Neither calculated nor measured, every value below is a machine-learned model's estimate of what the named method would find. Some random noise has been added.

For an interface between Ta (bcc) and SiGe(100) containing a substitutional B atom (remark: an idealized interface), surrogate DFT (r2SCAN) gives the solute segregation energy (energy with the dopant at its preferred interface site less that with it in the semiconductor) as -1.0 eV.
The short answer is that the surrogate DFT (r2SCAN) segregation energy (dopant energy at the best interface site minus that inside the semiconductor) for substitutional S in the interfacial region of NbCr$_2$/Si(100) (remark: an idealized interface) is -2.53 eV.
Modelling Hf at an interstitial site at the Si(100) face beneath a layer of Ti$_2$Pd$_3$ (remark: an idealized interface) with surrogate DFT (r2SCAN), one finds that the segregation energy per dopant atom is -2.8 eV.
Using surrogate DFT (r2SCAN), we find that the segregation energy (final minus initial energy as the dopant leaves the semiconductor interior for the best interface site) for the C_i defect at the interface of Si(110) with an overlayer of CaSi (remark: an idealized interface) is -1.5 eV.
Within the surrogate DFT (r2SCAN) approximation, the segregation energy per atom (most stable interface position minus a position inside the semiconductor) for Sn on a host lattice site placed at the a-HfO$_2$-on-Si$_3$Ge(001) interface (remark: an idealized interface; a learned potential made the glass) takes the value -0.09 eV.
The predicted solute segregation energy (energy with the dopant at its preferred interface site less that with it in the semiconductor) for the Zr_i defect at the boundary between Si(111) and a film of Zr$_5$Si$_3$ (Mn5Si3 type) (remark: an idealized interface), using surrogate DFT (r2SCAN), is about -2.7 eV.
